Estimates, from a fitted model

# ML-estimated energy of formation [eV/atom]
Co1 Hf2 Pd1 | -0.60
Al6CrO12 | -3.08
Br4 Na2 Pt1 | -1.23
Br3 Eu1 | -2.03
Na2 O3 Zr1 | -2.88
Ni5 Ru3 | 0.05
C3 Ge4 | 0.21
Ba1 Ce2 | -0.01
Cr2 Si1 | -0.28
Ni4Re | -0.03
Br1 O1 Tb1 (P4/nmm) | -3.27
ZnCdHg4Te6 | -0.27
Na1 O2 Pb1 | -1.40
CuRh | 0.03
Ag7 O6 P1 | -0.79
Cs2KAl3F12 | -3.69
In1 Zr1 | -0.44
Mg1 Sb1 | -0.37
Cl1 F10 Hf2 Hg1 | -3.16
Ge1 Li1 S1 | -0.80
Sm<sub>0.97</sub>Nd<sub>0.03</sub>CoO<sub>2.982</sub> (Pnma) | -2.61
Cr1 O1 Pt1 | -1.25
Ce1 La1 O3 | -3.79
K2CuO2 | -1.29